Predictions of a model fitted to DFT for materials that may not exist (not simulated directly):

Calculations on the amorphous Al₂O₃/Hf₃Sb interface, with 4.5 interfacial O atoms per nm² with ML-DFT-r2SCAN (remark: a learned potential made the glass) yield a unrelaxed work of separation of 2.65 J/m². Calculations on the amorphous ZrO₂/Sb₃Pb interface with ML-DFT-r2SCAN (remark: a learned potential made the glass) yield a unrelaxed work of separation of 0.24 J/m². Calculations on the amorphous SiO₂/Re interface with ML-DFT-r2SCAN (remark: a learned potential made the glass) yield a unrelaxed work of separation of 1.35 J/m². Calculations on the amorphous HfO₂/HfMn interface, with 4.5 interfacial O atoms per nm² with ML-DFT-r2SCAN (remark: a learned potential made the glass) yield a unrelaxed work of separation of 3.71 J/m².